Learned estimates of DFT results for materials that may not exist:

| Formula | Symmetry | Method | Result |
|---|---|---|---|
| IrNiF$_{6}$ | F$\bar{4}$3m | ML-r2SCAN | hole mass 9.5 m_e |
| Al3GaSe8 | Imma | ML-r2SCAN+rVV10 | hole mass 0.71 m_e |
| Al$_{4}$CdAs$_{4}$S | R3m | ML-r2SCAN | hole mass 0.70 m_e |
| Cs2Rb2CdSi4SnS12 | P3m1 | ML-r2SCAN | hole mass 4.4 m_e |
| Cs$_{12}$Si$_{3}$Ge$_{2}$H$_{8}$O$_{20}$ | C2/c | ML-r2SCAN | hole mass 25.6 m_e |
| MgCo2TeO6 | P1 | ML-r2SCAN+U | hole mass 7.2 m_e |
| Li₂CuTaS₄ | I4₁/a | ML-r2SCAN+rVV10, without spin-orbit coupling, averaged at 300 K, over all directions | mean hole mass 2.57 mₑ |
| TaDy$_{2}$BO$_{7}$ | R$\bar{3}$c | ML-r2SCAN | hole mass 2.02 m_e |
| C4H10Si2S | P21/c | ML-r2SCAN+rVV10 | hole mass 5.9 m_e |
| W$_{4}$CoMn$_{7}$O$_{20}$ | C2/c | ML-r2SCAN | hole mass 10.6 m_e |
| RuTi$_{3}$Zr$_{2}$O$_{12}$ | P2$_{1}$/c | ML-r2SCAN+U | hole mass 6.9 m_e |
| LiVO3 | P213 | ML-r2SCAN | hole mass 9.2 m_e |
| Al3O3N | R-3m | ML-r2SCAN | hole mass 1.99 m_e |
| Bi$_{2}$ScCs$_{3}$ | Ibam | ML-r2SCAN+rVV10 | hole mass 0.69 m_e |
| CaNi$_{2}$P$_{2}$O$_{8}$ | R$\bar{3}$ | ML-r2SCAN+U+rVV10 | hole mass 6.5 m_e |
| YEuSi$_{2}$O$_{7}$ | C2 | ML-r2SCAN | hole mass 6.5 m_e |